| formula | space group | theory | estimated Eg [eV] |
|---|---|---|---|
| Sc6H8N2O2 | P21/c | ML-r²SCAN+rVV10 | 0.62 |